Task: estimate the ML-r²SCAN result for Y3Cd [Pnma].
Answer: Poisson ratio 0.281

Q: What does ML-r²SCAN give for MoPt₆Sn [P4/mmm]?
A: The Poisson ratio is 0.366.

Task: estimate the ML-r²SCAN result for HoScBiSbPd₂ [P1̄].
Answer: Poisson ratio 0.311

Task: estimate the ML-r2SCAN+rVV10 result for Sn10As5Se9 [Immm].
Answer: Poisson ratio 0.302

Task: estimate the ML-r²SCAN result for Zr₃Ta₁₀Nb₅Cu₂ [P4/mmm].
Answer: Poisson ratio 0.371

Q: What does ML-r2SCAN+rVV10 give for Cs₂O [Fm3̄m]?
A: The Poisson ratio is 0.352.

Q: What does ML-r²SCAN give for Ti₅VO₄ [P4/mmm]?
A: The Poisson ratio is 0.267.

Task: estimate the ML-r²SCAN result for TaVCu [Imma].
Answer: Poisson ratio 0.316

Task: estimate the ML-r2SCAN+rVV10 result for Ni3S [C2/m].
Answer: Poisson ratio 0.351

Task: estimate the ML-r2SCAN+rVV10 result for Y5Sb4Se [I4/m].
Answer: Poisson ratio 0.237

Task: estimate the ML-r²SCAN result for CuMnTiS₄ [Imma].
Answer: Poisson ratio 0.329

Q: What does ML-r²SCAN give for Sc4NiGe8 [Pmm2]?
A: The Poisson ratio is 0.242.